Rough figures, taken from calculations and perturbed at random

monoclinic HfO₂ (P2₁/c), (La(Hf) + Sr(Hf)) complex by approximate DFT-HSE06 => pairing energy for Fermi energy at the conduction band edge (positive means attraction) 0 eV
α-Al₂O₃, (C(Al) + C(O)) complex by approximate DFT-HSE06 (remark: the host may rearrange around C_Al–C_O(+7); C_Al–C_O(+7) may not be converged; C_Al–C_O(+5) may not be converged; the host may rearrange around C_Al–C_O(+5); a level of C_Al–C_O may be missing) => (+5/+7) thermodynamic transition level above the valence band edge -0.03 eV
4H-SiC, (B(Si) + Mg(Si)) complex by approximate DFT-HSE06 (remark: B_Si–Mg_Si can rearrange into a lower defect) => pairing energy for (B(Si)-Mg(Si))⁻³ formed from B(Si)⁻¹ + Mg(Si)⁻² (positive means attraction) -0.94 eV
wurtzite GaN, (C(Ga) + C(N)) complex by approximate DFT-HSE06 (remark: the host may rearrange around C_Ga–C_N(+4); C_Ga–C_N(+4) may not be converged; the host may rearrange around C_N(+3)) => pairing energy for (C(Ga)-C(N))⁺⁴ formed from C(Ga)⁺¹ + C(N)⁺³ (positive means attraction) 3.1 eV